Surrogate-model predictions

compound	method	work of interfacial separation [J/m²]
Fm-3m NiSi2(110) on Fd-3m YIr2(111)	estimated r2SCAN+rVV10	3.4
LaRh2(111) with an IrO2(101) overlayer	estimated r2SCAN+rVV10	3.4